compound  symmetry  functional  remark  estimated least direct gap [eV]
TbBiTe3  Pnma, No. 62  ML-HSE  4f levels left out  1.43
NaFe(AsO4)(OH)  P-1, No. 2  ML-r²SCAN+U  -  2.85